# Estimates from a network trained on simulations

1. LaSbTl(11-21) surface [P-62m]: ML-RPBE adsorption energy of CO by RPBE -0.60 eV
2. Cu3Mo2O9 [P-1]: ML-r2SCAN+U mean electron effective mass 19.1 m_e
3. CuPtSr3 [P2_1/m]: ML-r2SCAN, quasi-harmonic to first order mean linear thermal expansion at 300 K by r2SCAN 16.5 10⁻⁶/K
4. Pnma Pd3B(001) on Pnma Sb2S3(100): ML-r2SCAN+rVV10 (remark: this method failed a lab check) work of separation 1.22 J/m²